Estimates, from a fitted model

# ML-estimated mean atomic volume [Å^3]; ML-estimated formation enthalpy [eV atom⁻¹]; ML-estimated CTE [10⁻⁶ K⁻¹]; ML-estimated rigidity modulus [GPa]
I1 Rh1 Se1 is 24.8 -0.40 14.4 20.0
Al14 Co6 Dy2 Ir5 Ti3 is 14.82 -0.70 9.3 81
Bi1 F6 I3 Se1 [P2<sub>1</sub>2<sub>1</sub>2<sub>1</sub>] is 23.7 -1.42 28.5 6.8
C4 Hf2 Ru3 is 11.42 -0.40 6.6 141
Be1 O9 Si3 Tl1 Yb1 is 13.36 -3.05 5.1 50
FeC<sub>4</sub>H<sub>2</sub>O<sub>4</sub> [P-1] is 13.22 -0.70 16.2 11.6
MgNi<sub>0.98</sub>Cu<sub>0.02</sub>Ge is 15.15 -0.38 15.5 45.2
Mn2Nb2Co2O9 is 11.35 -2.27 8.8 55
Cu5 H2 Mn2 P4 S18 is 19.71 -0.44 12.8 17.4
B6 Cl1 Cs3 O10 is 15.07 -2.62 20.6 28.1
Ga4 I2 O5 [P2<sub>1</sub>] is 19.27 -1.84 12.3 22.8
Gd<sub>0.5</sub>Sc<sub>1.5</sub>Se<sub>3</sub> is 23.7 -1.93 12.5 34.5
As10 Co29 Si4 Sm3 is 12.97 -0.45 12.1 76
KEuW2S8 is 24.9 -1.00 16.6 12.0
Ga4Rh2Tb5 is 21.5 -0.83 12.4 41.3
Ba3PrBr7O19 is 17.53 -1.04 32.2 15.2
La1 Na1 O12 P4 [C2/c] is 13.09 -2.79 11.5 30.8
PH<sub>9</sub>AgC<sub>3</sub>I<sub>3</sub> is 16.66 -0.10 28.9 4.61
Cd3 Mo1 is 19.25 0.16 13.7 45.9
Sr3Te2O7 is 17.67 -2.34 14.7 24.7
Y0.75La2.25CuGeS7 is 22.1 -1.75 10.4 33.1
Li3InNd2O6 is 12.20 -2.75 14.9 55
Cl6 Co1 Hf1 is 24.7 -1.70 23.4 10.7
K1 Na5 Se3 is 27.3 -1.24 30.5 13.9
Ba1 Cr1 F6 K1 is 15.43 -3.46 21.3 21.3
Mn<sub>2.7</sub>Cr<sub>0.3</sub>Si is 11.75 -0.28 14.2 96
Pr1 Zn13 is 16.00 -0.21 19.7 53
Ba1 La2 Nb2 O9 is 14.50 -3.39 11.2 57
K2Re2Se5 is 27.0 -0.69 23.1 11.1
Br1 Na2 Ni1 O4 P1 [P2<sub>1</sub>/c] is 14.55 -2.09 19.4 25.9
Ba3 Fe1 N3 is 22.5 -0.75 19.1 19.8
MnSi2 [Fddd] is 12.19 -0.28 11.1 124